Estimated by a model fitted to DFT

Calculations on a pair made of Li in an interstitial position and Ti replacing Ga in hexagonal gallium nitride with surrogate DFT-HSE06 yield a pairing energy ((Ti_Ga–Liᵢ)⁺² formed from Ti_Ga⁺¹ + Liᵢ⁺¹, energy released on pairing) of -0.38 eV.

Calculations on a pair made of a Hf self-interstitial and Zr replacing Hf in ferroelectric orthorhombic hafnium oxide with ML-DFT-HSE06 yield a pairing energy ((Zr_Hf–Hfᵢ)⁻² formed from Zr_Hf⁰ + Hfᵢ⁻², energy released on pairing) of 0.44 eV.

Calculations on a pair made of Cu in an interstitial position and O on the Al site in sapphire (alumina) with ML-DFT-HSE06 yield a pairing energy ((O_Al–Cuᵢ)⁻³ formed from O_Al⁻⁴ + Cuᵢ⁺¹, energy released on pairing) of 4.1 eV.

With ML-estimated DFT-HSE06, we obtain for Ca on Si's site next to Se on Si's site in diamond cubic Si [Fd-3m] a pairing energy (neutral defects, energy released on pairing) of 2.73 eV.